{"compound": "Y11In9Ga4", "space_group": "Cmmm", "method": "ML-r2SCAN", "electrical resistivity at 300 K [uOhm cm]": 62}
{"compound": "triclinic Ag₅InSb", "space_group": "No. 1", "method": "ML-PBEsol with spin–orbit coupling", "electrical resistivity at 300 K [uOhm cm]": 14.9}
{"compound": "Ta8Ga2Ni2B3Os2", "space_group": "Pc", "method": "ML-PBEsol", "electrical resistivity at 300 K [uOhm cm]": 86}
{"compound": "tetragonal ZrZnAl₂", "space_group": "No. 123", "method": "ML-r2SCAN", "electrical resistivity at 300 K [uOhm cm]": 7.5}